# Predictions of a model fitted to DFT (not first-principles results)

[ML-r2SCAN with HSE06 band edges] NaTcO4 (sodium pertechnetate) (space group Cmcm), Tc-on-Na antisite, growth conditions most conducive to defect formation (remark: further charges may be stable): formation energy with Fermi level in mid gap = 1.62 eV